Estimates, from a fitted model

For each compound: ML-estimated Debye temperature θ_D [K]; ML-estimated bulk modulus [GPa]
Ga0.98In0.02As, 339 73
Ni6Cr6C, 481 223
HfCo3P10, 574 154
PrPd2B2C, 376 174
Eu3Fe8Si6, 376 105
SrCu2P2, 337 80
Ta0.99Nb0.01AlNi2 (Fm-3m, No. 225), 287 186
CrTe2Ru2, 221 96
Nb0.84Hf0.16, 242 155
ZnI, 140 19.5
EuRh2Se2, 208 77
TiNi2Bi (Fm-3m, No. 225), 214 132
F2, 157 4.01
Al2Mo3N, 380 235
Mo2PC, 587 273
LiGa2Pt0.1Pd0.9, 274 100
K3Ge4Ag, 206 21.2
Zr3Ni, 265 105
PrZn3Fe4O12, 542 189
TeMgSb, 210 34.7
Sr2CuTe0.58W0.42O6, 397 131
LuMgZrRh, 230 91
SrCrSb2Ru, 215 60
LuPt4Cd, 234 186